Please note that all values here are machine-learned estimates of the indicated method's results, not actual calculations or measurements. Some random noise has been added.

Within the ML-predicted r2SCAN approximation, the dopant segregation energy (best interface site relative to the semiconductor interior, negative if the interface is preferred) for Cr at an interstitial site sitting between the Cr3Si film and the Si(110) surface (remark: an idealized interface) takes the value -2.6 eV.
Next is Cu(111) on MgGa2O4(001) (spinel structure) with 5.8 Ti atoms per square nanometre trapped beneath the film (remark: not checked against measurements), where ML-predicted r2SCAN puts the relaxed work of separation (impurity left on the energetically preferred surface) at 2.3 J/m².
What does ML-predicted r2SCAN give for the minimum segregation energy (interface minus semiconductor interior, at the most favourable site) of Se at a site normally held by Ge at the interface between Nb and Ge(111) (remark: an idealized interface)? -2.8 eV.
The ML-predicted HSE06 binding energy (separated minus paired, all defects neutral) for substitutional Se on the O site paired with substitutional Y on the Ge site at nearest-neighbour distance in GeO2 (P42/mnm) is 0.2 eV.
Turning to the amorphous Ta0.7La0.3O2.2/Si(001) interface with the Na interstitial (remark: an idealized interface; a learned potential made the glass), the ML-predicted r2SCAN segregation energy amounts to -3.6 eV.
Method: ML-predicted r2SCAN+rVV10; property: interfacial work of separation; structure: Sn(100) on 4H-type SiC(11-20) with 8.4e14 atoms/cm² of F between them (remark: this method failed its lab check); value: 1.5 J/m².
ML-predicted r2SCAN puts the relaxed adhesion energy (work per area to split the interface, minimized over which surface keeps the impurity) for the Au(001)/IrSi(011) (MnP structure) stack with 6.8e14 atoms/cm² of S between the layers (remark: not checked against measurements) at about 0.4 J/m2.
The short answer is that the ML-predicted r2SCAN interfacial dopant segregation energy for the Ru_i defect at the interface of Si(001) with an overlayer of LaC2 (remark: an idealized interface) is -1.98 eV.
The entry for Ge containing the Ta_i defect attached to a complex of one vacancy and one Ga on adjoining lattice sites records the ML-predicted HSE06 attachment energy (one extra neutral interstitial joining a neutral cluster, positive if bound) as about 2.8 eV.
For the Ag(001)/delafossite-type PdCoO2(01-12) boundary decorated with 8.1 atoms of F per square nanometre (remark: not checked against measurements), the relaxed film-substrate work of separation at the ML-predicted r2SCAN level of theory is 0.99 J/m2.
Going by ML-predicted HSE06, the complex binding energy (sum of the two neutral formation energies minus that of the neutral pair) for a pair of adjacent defects in germanium comprising interstitial Ni and a single vacancy should be about 3.1 eV.
According to ML-predicted HSE06, the neutral binding energy (referenced to the two isolated neutral defects, positive if pairing is favoured) for BN (P63/mmc) containing a single Cl atom replacing N and the Ni_B substitutional defect as nearest neighbours equals 5.3 eV.
The ML-predicted r2SCAN relaxed interfacial work of separation for an interface holding 3.1e14 atoms/cm² of B between Ni(111) and Ti-ended 312 MAX-type Ti3AlC2(0001) (remark: not checked against measurements) is 5.09 J/m².
The pair dissociation energy (energy needed to split the neutral pair into isolated neutral defects) obtained with ML-predicted HSE06 for germanium with the Y-on-Ge substitution sitting right next to substitutional Hf is 2.1 eV.
What does ML-predicted HSE06 give for the binding energy of the added interstitial of a vacancy with one N on neighbouring lattice sites in Ge (Fd-3m) with an extra Na atom between lattice sites attached (remark: all defects neutral)? 2.6 eV.
For reference, the ML-predicted HSE06 binding energy (cost of moving the two defects far apart, all species neutral) for one H atom in place of a host Si atom as a nearest neighbour of Sn substituting for Si in SiGe, ordered as zinc blende (the real alloy is random) is 0.17 eV.
The ML-predicted r2SCAN prediction for the work of adhesion (energy per area to part the interface into relaxed surfaces, leaving the impurity where the energy is lower) of the Cu(001)/WC-ended ζ-Fe2N-type W2C(110) interface with a sheet density of 1.1e15 Cl atoms per cm² (remark: not checked against measurements) is about 1.3 J/m2.
The value we adopt for the ML-predicted r2SCAN segregation energy (best interface site versus semiconductor bulk, negative values favour pile-up) of an interstitial Cr atom at the interface of Ge(111) with an overlayer of Hf5Si3 (Mn5Si3 type) (remark: an idealized interface) is about -3.1 eV.
